Estimates, from a fitted model

ML-estimated electrical resistivity [μΩ cm]:
Ga2Co2C, 43.7
HoIr2B2C (I4/mmm), 54
Rh2TePb, 61
Ta2Ga2B, 42.8
Sr0.94Ca0.06Cu1.86N2 (I4/mmm), 74
Be4AlPd, 18.5
HfCr4Si8, 111
Pr(Sb3Rh)4, 248
NbGeAs, 313
Ru(NbB)2, 49.4
Ti2Rh (I4/mmm), 28.3
vanadium digermanide, 110
IrAs, 120
YCu3, 26.4
GeIrTm, 117
TiGe, 98